None of the values below was calculated or measured; each is a machine-learned estimate of what the named method would yield. Some random noise has been added.

Note that the surrogate HSE06 trapping energy (energy released when the neutral cluster binds one more neutral interstitial) for a single C interstitial added to the Mg3V cluster in Si is about 2.4 eV.
The surrogate HSE06 functional places the E_bind (neutral pair from neutral constituents, positive means attraction) for Re on a lattice site neighboring F on a lattice site in diamond cubic Si (Fd-3m) at 2.8 eV.
Estimated binding energy of the complex for neutral defects (positive means attraction) for a pair made of Cl at an interstitial site and Fe at an interstitial site in diamond cubic Si (surrogate HSE06): 0.23 eV.
In the case of a defect pair of substitutional selenium and substitutional silicon in α-Ge, the E_bind for neutral pair from neutral constituents (positive means attraction) from surrogate HSE06 is 0.3 eV.
Evaluating the association energy for neutral pair from neutral constituents (isolated defects minus complex) for interstitial Hf next to interstitial Zn in diamond-cubic Ge (Fd-3m) with surrogate HSE06 gives 1.4 eV.
